Machine-learning estimates, not calculations

compound & functional & remark & work of separation [J/m²] \\
\hline
I4/mmm Ca4Sb2O (001) with a Fd-3m Ge (100) overlayer & ML-r2SCAN+rVV10 & - & 0.9 \\
Au (111) on top of Al2SiO5 (001) & ML-r2SCAN+rVV10 & this method failed a lab check: a work of adhesion's change between two substrates & 0.7 \\
P42/mnm IrO2(110) on F-43m AgI(110) & ML-r2SCAN+rVV10 & this method failed a lab check: work of separation & 1.2 \\
Pt3Sn (111) on top of MoO2 (−101) & ML-r2SCAN+rVV10 & this method has passed no lab check, and failed one on pairs that react & 1.2 \\
I4/mmm MoSi2(110) on Fm-3m NbC(100) & ML-r2SCAN+rVV10 & - & 2.3 \\
Fm-3m Pd(100) on P-3m1 CaMg2As2(10-11) & ML-r2SCAN+rVV10 & this method failed a lab check: work of separation & 2 \\
P6_3/mmc BN (0001) with a P6_3/mmc Li3As (10-11) overlayer & ML-r2SCAN+rVV10 & - & 0.4 \\
Fd-3m LiGa (111) with a Fm-3m TiN (100) overlayer & ML-r2SCAN+rVV10 & - & 1.2 \\
P4/mmm TaRu (110) with a P4_2/mnm Ti2N (210) overlayer & ML-r2SCAN+rVV10 & - & 4.3 \\
P6_3/mmc ZrNi3 (0001) with a Pm-3m HoTl (100) overlayer & ML-r2SCAN+rVV10 & - & 3.3 \\
Pm-3m CoAl (110) with a P4/mmm MnAl (001) overlayer & ML-r2SCAN+rVV10 & - & 4.3 \\
Ti (0001) on top of PbWO4 (001) & ML-r2SCAN+rVV10 & this method failed a lab check: a work of adhesion's change between two substrates & 3.1 \\
P4/mbm YB4 (001) with a Pnma NiSi (001) overlayer & ML-r2SCAN+rVV10 & - & 3 \\
I4/mmm In (110) with a Cmmm Nb5B6 (010) overlayer & ML-r2SCAN+rVV10 & - & 3.2 \\
Fm-3m K2PdCl6 (111) with a R-3m As (0001) overlayer & ML-r2SCAN+rVV10 & this method failed a lab check: work of separation & 0.4 \\
Cmcm BaZnOS (001) with an I4/mmm Bi2O2Se (101) overlayer & ML-r2SCAN+rVV10 & - & 0.5 \\
Fdd2 Au2O3 (100) with a Cmcm Zr3AlN (001) overlayer & ML-r2SCAN+rVV10 & this method failed a lab check: work of separation & 6.6 \\
P4_2/mnm GeO2 (100) with a P4/mmm CuAu (101) overlayer & ML-r2SCAN+rVV10 & this method failed a lab check: work of separation & 1 \\
P6_3/mmc CaIn2P2 (0001) with a R-3m Bi (0001) overlayer & ML-r2SCAN+rVV10 & this method failed a lab check: work of separation & 1 \\
Pm-3m BaSnO3(100) on R-3m RbErS2(0001) & ML-r2SCAN+rVV10 & - & 0.5 \\
Cmc2_1 Ge2ON2 (110) with a P4_2/mnm MoO2 (100) overlayer & ML-r2SCAN+rVV10 & this method failed a lab check: work of separation & 2 \\
I4/mmm Cs2HgO2 (110) with a P4_2/mnm RuO2 (100) overlayer & ML-r2SCAN+rVV10 & this method failed a lab check: work of separation & 0.5 \\
P4/mmm CoPt(001) on Pbam PbZrO3(001) & ML-r2SCAN+rVV10 & this method failed a lab check: work of separation & 1.4 \\
Ru(0001) on Al-ended Ti2AlN(0001) (211 MAX structure) & ML-r2SCAN+rVV10 & this method has passed no lab check, and failed one on pairs that react & 4.4 \\
Pm-3m VTc (100) with a Pm-3m MgPd (111) overlayer & ML-r2SCAN+rVV10 & - & 3.7 \\
P3_121 BeF2 (10-10) with a Pm-3m YAg (111) overlayer & ML-r2SCAN+rVV10 & this method failed a lab check: work of separation & 1.2 \\
Fm-3m CdF2 (111) with a P2_1/c Ag2SiS3 (10-1) overlayer & ML-r2SCAN+rVV10 & - & 0.5 \\
Fm-3m KH(110) on Pm-3m KZnF3(100) & ML-r2SCAN+rVV10 & - & 1.6 \\
P6_3/mmc BaAgP (11-20) with an I4/mmm TaNi2 (110) overlayer & ML-r2SCAN+rVV10 & this method failed a lab check: work of separation & 2.3 \\
I4/m Zr5Te4 (110) with a P4_2/mnm RuO2 (110) overlayer & ML-r2SCAN+rVV10 & - & 2.4 \\
I4/mmm Bi2O2Te (103) with a P4/mbm Nb3B2 (110) overlayer & ML-r2SCAN+rVV10 & this method failed a lab check: work of separation & 3.1 \\
P-3m1 Sc2C (0001) with an I4/mmm Gd2BiO2 (001) overlayer & ML-r2SCAN+rVV10 & - & 2.7 \\